Neural-network predictions.

Calculations on the (1 0 -1) surface of Mg$_{4}$GaNbO$_{8}$ (magnesium gallium niobium oxide) (P2$_{1}$/c) (from the bulk band edges) with ML-r²SCAN yield an ionisation energy of 6.44 eV.
Calculations on the (110) surface of Ra2HoSbO6 (Fm-3m) (from the bulk band edges) with ML-r²SCAN (remark: 4f levels left out) yield an ionisation energy of 6.13 eV.
Calculations on the (100) surface of AgTeO2(CO3) (Pbcn) (from the bulk band edges) with ML-HSE06 yield an ionisation energy of 7.00 eV.
With ML-HSE06, we obtain for the (0 1 0) surface of magnesium orthogermanate (Cmmm) (from the bulk band edges) an ionisation energy of 8.20 eV.
With ML-r²SCAN, we obtain for the (0 1 0) surface of ZnBe$_{2}$Te$_{3}$ (zinc beryllium telluride) (Fdd2) (from the bulk band edges) an ionisation energy of 5.33 eV.
Calculations on the (141) surface of CdInAsS (Pca21) (from the bulk band edges) with ML-HSE06 yield an ionisation energy of 5.66 eV.
Calculations on the (10-11) surface of Ba$_{6}$In$_{4}$Si$_{2}$SnBi$_{2}$O$_{21}$ (R-3m) (from the bulk band edges) with ML-r²SCAN yield an ionisation energy of 4.88 eV.
With ML-HSE06, we obtain for the (01-11) surface of KPrMgCdS$_{4}$ (P3m1) (from the bulk band edges) (remark: 4f levels left out) an ionisation energy of 5.53 eV.
Calculations on the (21-30) surface of ScCuO2 (P63/mmc) (from the bulk band edges) with ML-HSE06 yield an ionisation energy of 5.14 eV.
Calculations on the (1 0 -4) surface of Ca$_{3}$Ga$_{2}$N$_{4}$ (calcium gallium nitride) (P2$_{1}$/c) (from the bulk band edges) with ML-r²SCAN yield an ionisation energy of 3.45 eV.
With ML-HSE06, we obtain for the (1 0 0) surface of Ba$_{2}$SnGe$_{2}$O$_{7}$ (P-42$_{1}$m) (from the bulk band edges) an ionisation energy of 6.00 eV.
Calculations on the (001) surface of ZnC2O4·2H2O (C2/c) (from the bulk band edges) with ML-HSE06 yield an ionisation energy of 8.26 eV.
Calculations on the (1 1 0) surface of CdTe$_{2}$ (cadmium telluride) (Pna2$_{1}$) (from the bulk band edges) with ML-r²SCAN yield an ionisation energy of 5.15 eV.
With ML-HSE06, we obtain for the (11-22) surface of SrSnF6 (P312) (from the bulk band edges) an ionisation energy of 11.36 eV.
Calculations on the (0 1 0) surface of cesium zirconate (Cmcm) (from the bulk band edges) with ML-HSE06 yield an ionisation energy of 4.14 eV.
With ML-HSE06, we obtain for the (01-11) surface of yttrium oxide (P-3m1) (from the bulk band edges) an ionisation energy of 6.51 eV.